# A fitted model's guesses for materials that may not exist

ML-DFT (r2SCAN) run on Mo, dilute Nb impurity finished: solution energy relative to the elemental solute = -0.5 eV